PdSiSe3 (space group C2/m, monoclinic) by ML-r2SCAN+rVV10 => modulus of elasticity in shear 13.5 GPa
interface of β-(In0.125Ga0.875)2O3 with β-Al0.25In0.25Ga1.5O3 on β-Al0.5In0.25Ga1.25O3(−201) by an ML model of a dielectric-dependent hybrid + spin-orbit coupling (remark: this method failed a lab check) => valence-band edge of the first layer above that of the second layer 0.01 eV
SnErTe2 (space group R-3m, rhombohedral) by ML-r2SCAN => resistivity ρ at 300 K 63 μΩ cm
Ca2Pd2O7 (space group Imma, orthorhombic), Ca vacancy hopping, ion charge: 2, path: the easiest by ML-HSE06 on a learned potential's paths => diffusion energy barrier 1.27 eV
Cd2ScCl7 (space group P21/c, monoclinic) by ML-r2SCAN+rVV10 => hole effective mass mh* 5.6 m_0
amorphous Ta93Sr7 oxide by ML-r2SCAN with HSE06's shift (remark: a learned potential made the glass; this method failed a lab check) => predicted Tauc gap 4.67 eV
amorphous AlSiTaYOx (Al:Si:Ta:Y = 42:36:12:10) by ML-r2SCAN (remark: a learned potential made the glass) => form. energy -3.09 eV per atom
hexagonal Mg(0001) deposited on monoclinic CuAl(001) by ML-r2SCAN+rVV10 (remark: this method failed a lab check) => work of separation (WoS) 2.04 J/m^2
amorphous Ta2Zr2O9 on monolayer MoTe2 by ML-r2SCAN with hybrid band edges (remark: a learned potential made the glass; this method failed a lab check) => electron injection barrier 0.83 eV
β-Al1.25Ga0.75O3/β-Al1.25In0.25Ga0.5O3 on β-Ga2O3(−201) by an ML model of a dielectric-dependent hybrid + spin-orbit coupling (remark: this method failed a lab check) => valence-band edge of the first layer above that of the second layer -0.17 eV
Sr4As2O(001) (space group I4/mmm, tetragonal) by ML-RPBE => DFT-RPBE CO adsorption energy -0.34 eV
Ba4Zn3Al4Ga16 (space group P-43n), (210) surface by ML-r2SCAN => surface energy γ 0.75 J/m^2